formula, space group, functional, mean κ_lat at 300 K with no phonon–isotope scattering (r2SCAN phonon BTE) [W/(m K)]
tetragonal dimagnesium silicate, P4122, ML-r2SCAN, 22.2